Estimates for ideal, clean interfaces

| formula | functional | remark | work of separation [J/m²] |
|---|---|---|---|
| Pm-3m ScAl3(110) on Pnma ScAlO3(001) | estimated r²SCAN+rVV10 | this method failed a lab check: work of separation | 1.83 |
| Ta(110) on top of ZnV2O6(001) | estimated r²SCAN+rVV10 | this method failed a lab check: work of separation | 2.85 |
| hexagonal C(0001) on top of Bi2Se3(0001) | estimated r²SCAN+rVV10 | this method failed a lab check: work of separation | 0.29 |
| P63/mmc Tb(10-10) on Pnma BaCl2(001) | estimated r²SCAN+rVV10 | this method failed a lab check: work of separation | 0.55 |
| TbHg(110) on top of TaN(10-11) (P-62m) | estimated r²SCAN+rVV10 | - | 2.87 |
| RbTmO2(0001) on top of Rb2PtCl6(111) | estimated r²SCAN+rVV10 | - | 0.48 |
| Cr3C2(100) on top of TiAl(001) | estimated r²SCAN+rVV10 | - | 6.05 |
| PdGe(111) on top of Nd(0001) | estimated r²SCAN+rVV10 | - | 2.91 |